* glassy As₂₂Fe₁₅Ge₅Se₅₈: ML-DFT (r2SCAN) (remark: a learned potential made the glass) static dielectric constant 11.5